ML estimates (not first-principles results):

[ML-r²SCAN] Zn5Se4S (space group No. 160), neutral missing zinc atom (v_Zn), Zn-rich: energy of formation = 3.7 eV